Estimates, from a fitted model

# ML-estimated elastic modulus E [gigapascals]; ML-estimated shear modulus [gigapascals]
H₅SeC₄O₂ 17.5 6.8
Sr9GeAs4O5 81 33
P63/mmc Ag0.78Sb0.22 59 20
Sm3NbO7 184 74
Tm₀.₉Er₀.₁ 70 29
ZnSe₂S₅ 22.9 9
Y₁.₉Ho₁.₁NbO₇ 201 80
ScO2C2 92 35
Fe2.73Ge1.27N0.95 183 69
KMn₂ 30.2 12
Ta₀.₃₃Fe₀.₄₅Br₀.₁₇₆Al₀.₀₄₄ 141 53
I4/mmm Fe2Au 142 52
Eu₂SrSb₂O₇ 98 38
Fe₀.₉Ni₀.₁ (Fm3̄m, #225) 181 68
InAu5 67 23
La₀.₇Pd₀.₃Sn₃ 72 26